Every entry in this file is a machine-learned estimate of what the listed functional would return, not a calculated or measured result. Some random noise has been added.

Property: neutral-state binding energy; system: a single S atom replacing Se in the first coordination shell of one Au atom in place of a host W atom in WSe2 (P63/mmc); ML-predicted HSE06 value: about 0.7 eV.
The entry for a complex of one Sb atom in place of a host N atom and Cr at an interstitial site at nearest-neighbour separation in wurtzite GaN records the ML-predicted HSE06 defect binding energy (pair and separate parts all uncharged, positive means bound) as 1.1 eV.
The ML-predicted HSE06 prediction for the pair stabilization energy (energy saved by combining two neutral defects into a neutral complex) of Cl at a site normally held by O in the first coordination shell of interstitial Na in anatase TiO2 is -0.2 eV.
Property: defect-pair binding energy; system: the 1NN complex of a single Pd interstitial with one Co atom in an interstitial position in ZnTe (remark: all defects neutral); ML-predicted HSE06 value: 0.9 eV.
The table lists the ML-predicted HSE06 pairwise binding energy for the nearest-neighbour pair of interstitial Sc and the Nb-on-Zn substitution in zinc-blende ZnS (remark: all defects neutral) as 1.9 eV.
Note that the ML-predicted HSE06 pair binding strength (energy by which the neutral pair lies below its separate neutral constituents) for the first-neighbour pair formed by a single Sr vacancy and an interstitial Zn atom in tetragonal SrTiO3 is about 5.74 eV.
The ML-predicted HSE06 data give the defect-pair binding energy for substitutional Hf on the La site next to an extra Na atom between lattice sites in rhombohedral LaAlO3 (remark: all defects neutral) as 2.59 eV.
As for a defect pair in rutile TiO2 with H at an interstitial site next to Si substituting for Ti, the complex binding energy (sum of the two neutral formation energies minus that of the neutral pair) with ML-predicted HSE06 comes out at 1.01 eV.
When C on the S sublattice adjacent to Te substituting for S in bulk 2H-WS2 is treated with ML-predicted HSE06, the pair binding strength (energy by which the neutral pair lies below its separate neutral constituents) is 0.07 eV.
The ML-predicted HSE06 number for the defect-pair binding energy (all species neutral, positive for attraction) of interstitial Au and As occupying one Se site side by side in bulk 2H-WSe2 is 1.2 eV.
The entry for an extra B atom between lattice sites directly beside interstitial H in tetragonal SrTiO3 (remark: all defects neutral) records the ML-predicted HSE06 binding energy as 0.6 eV.
Applied to θ-Al2O3 with a single La atom replacing Al sitting right next to the Cr_i defect (remark: all defects neutral), ML-predicted HSE06 gives the pairwise binding energy as about 0.6 eV.
Next is monolayer MoTe2 containing a single Te vacancy and As substituting for Mo as nearest neighbours, where ML-predicted HSE06 puts the pair binding energy (neutral charge states, negative if unbound) at 1.99 eV.
If you need the pairwise binding energy for the nearest-neighbour configuration of interstitial B and the Zr-on-Ga substitution in Ga2O3 (remark: all defects neutral), ML-predicted HSE06 gives -0.5 eV.
For reference, the ML-predicted HSE06 binding energy (neutral pair relative to its separate neutral parts, positive if bound) for a single Li atom replacing Zn paired with an interstitial Ti atom at nearest-neighbour distance in ZnO is 4.2 eV.
Evaluating the neutral-state binding energy for Ag at a site normally held by Ge and Se substituting for O side by side in rutile GeO2 with ML-predicted HSE06 gives 1.2 eV.
Checked the ML-predicted HSE06 binding energy (neutral pair relative to its separate neutral parts, positive if bound) for P substituting for S and a vacancy on the S sublattice side by side in zinc-blende ZnS and got 3.0 eV.
If ML-predicted HSE06 is used for the nearest-neighbour configuration of the Fe-on-Mg substitution and one Be atom in place of a host Mg atom in MgO (Fm-3m), the resulting pair binding energy (neutral charge states, negative if unbound) is 1.08 eV.
